Estimated by a model fitted to DFT

monoclinic HfO$_{2}$, pair made of Hf-site Ba and Hf-site Na
functional: ML-estimated HSE
remark: shallow levels aren't counted
transition level above valence band (0/-1): 0.9 eV

4H-CSi (#186), pair made of Si-site Ag and Si-site Ti
functional: estimated HSE
remark: shallow levels aren't counted
transition level above valence band (0/-1): 0.81 eV